Machine-learning estimates, not calculations

Na(111) deposited on CoSi₂(111) | ML-predicted r2SCAN+rVV10 | work of separation: 1.65 J/m²
Ba(110) in contact with YB₂(10−11) | ML-predicted r2SCAN+rVV10 (remark: this method has passed no lab check, and failed one on pairs that react) | work of separation: 1.41 J/m²
P63/mmc Cr2AlC(0001) on P63/mmc Al5C3N(0001) | ML-predicted r2SCAN+rVV10 (remark: this method failed a lab check: work of separation) | work of separation: 2.32 J/m²
Pa(101) deposited on WC(10-10) | ML-predicted r2SCAN+rVV10 | work of separation: 5.05 J/m²
I41/amd YPO4(110) on R-3m Bi2Te3(0001) | ML-predicted r2SCAN+rVV10 | work of separation: 0.21 J/m²
Immm CsS(101) on Cc Cu2SiS3(010) | ML-predicted r2SCAN+rVV10 | work of separation: 0.48 J/m²
Ti₂AlN(0001) deposited on Na(111) | ML-predicted r2SCAN+rVV10 | work of separation: 1.56 J/m²
Gd₂BiO₂(101) deposited on ThNi₂(10-10) | ML-predicted r2SCAN+rVV10 | work of separation: 2.18 J/m²
Hf₂Ge(101) deposited on Pd₇Se₂(10-1) | ML-predicted r2SCAN+rVV10 | work of separation: 4.01 J/m²
Mg₂GeO₄(110) deposited on AlInAs₂(100) [zincblende (110)] | ML-predicted r2SCAN+rVV10 | work of separation: 2.27 J/m²
Hf(0001) deposited on TaTe₂(20-1) | ML-predicted r2SCAN+rVV10 | work of separation: 1.9 J/m²
P63/mmc RhTe(10-10) on I-42m Cu2ZnGeSe4(101) | ML-predicted r2SCAN+rVV10 (remark: this method failed a lab check: work of separation) | work of separation: 0.67 J/m²
P4/mbm KAlF4(001) on P2/c ScTaO4(110) | ML-predicted r2SCAN+rVV10 | work of separation: 0.44 J/m²
TaC(100) deposited on ZrSiSe(001) | ML-predicted r2SCAN+rVV10 | work of separation: 0.74 J/m²
Sb(0001) in contact with Ta₂O₅(110) | ML-predicted r2SCAN+rVV10 (remark: this method failed a lab check: a work of adhesion's change between two substrates) | work of separation: 0.38 J/m²
Mg(0001) deposited on NbSi₂(10-10) | ML-predicted r2SCAN+rVV10 | work of separation: 1.9 J/m²